Machine-learning estimates, not calculations

Q: What does ML-r2SCAN+rVV10 give for Im-3m W(100) on Fm-3m SrS(100) (remark: this method failed a lab check: work of separation)?
A: The work of separation is 1.27 J/m².

Q: What does ML-r2SCAN+rVV10 give for TiSi2(010) (C49 structure) with an Ag(111) overlayer (remark: this method has passed no lab check, and failed one on pairs that react)?
A: The work of separation is 2.35 J/m².

Q: What does ML-r2SCAN+rVV10 give for the cubic TiW(111) [bcc (111)]/α-Ga(001) interface?
A: The work of separation is 4.17 J/m².

Q: What does ML-r2SCAN+rVV10 give for the hexagonal Zr5Si3(10-10)/cubic CdF2(110) interface (remark: this method failed a lab check: work of separation)?
A: The work of separation is 3.42 J/m².